Estimates, from a fitted model

For each compound: ML-estimated longitudinal sound speed [km/sec]; ML-estimated Debye θ [K]; ML-estimated elastic modulus E [gigapascals]; ML-estimated atomic volume [Å³]; ML-estimated enthalpy of formation [eV/atom]
TiCoP (titanium cobalt phosphide) [F-43m] 7.7, 614, 310, 12.45, -1.09
LuPd0.98Co0.02As (lutetium palladium cobalt arsenide) 4.20, 240, 126, 18.48, -1.18
Ba0.92Ni4Sb5Ge7 4.60, 309, 123, 20.1, -0.29
Ag1.99Te0.96Se0.04 2.94, 151, 36.8, 22.9, -0.12
Ga0.98Al0.02 4.21, 306, 87, 19.31, -0.06
Te1.08BiAgSe0.92 2.93, 163, 45.3, 27.3, -0.24
Dy2InC (dysprosium indium carbide) 4.29, 286, 115, 21.9, -0.59
Tm4Nd2O9 5.5, 392, 179, 14.72, -3.87
NdH9C3 [P-1] 4.43, 359, 35.5, 9.36, -0.30
Ta4Fe2Mo4O25 (tantalum iron molybdenum oxide) 5.2, 343, 99, 14.65, -2.35
SiC1.017B0.003Rh0.012 [P63mc] 11.9, 1060, 410, 10.43, -0.34
AlGeTe3 3.00, 185, 40.8, 29.6, -0.34
NbAlPd8 intermetallic 5.1, 311, 197, 14.69, -0.41
Ti3FeCN 8.1, 583, 295, 11.43, -1.01
CGaH3N 3.90, 298, 24.4, 11.32, -0.21
Li4CaN2 (lithium calcium nitride) 7.7, 616, 95, 12.72, -0.56
Ca6Al2Fe2Se8S3 4.51, 268, 62, 23.6, -1.64
CaH4SeO6 4.75, 357, 44.3, 10.94, -1.48
BaNi2As1.9P0.1 3.99, 240, 77, 20.0, -0.73
NdB2 6.6, 557, 263, 13.11, -0.59
Na0.75O0.25 (sodium oxide) 4.56, 287, 21.4, 22.1, -0.99
Nb0.71Ti0.29OsSb (niobium titanium osmium antimonide) 4.96, 290, 189, 19.06, -0.41
KGdSe2 (potassium gadolinium selenide) [R-3m] 3.66, 226, 56, 29.4, -1.98
Ti9Si5C8 9.1, 757, 317, 11.65, -0.74